Machine-learning estimates, not calculations

Q: What does surrogate HSE06 hybrid DFT give for the Ni–N complex (Ni_Hf–Nᵢ) in monoclinic HfO₂ (remark: shallow levels aren't counted)?
A: The transition level ε(6-/5-) measured from the VBM is 5.5 eV.